ML estimates for real and hypothetical materials (not calculations).

We ran ML-r²SCAN+rVV10 with HSE06 band edges on Aea2 Si2CN4(100) on Pa-3 RuS2(100) and found that its valence band offset E_v(Si₂CN₄) − E_v(RuS₂) is -0.88 eV.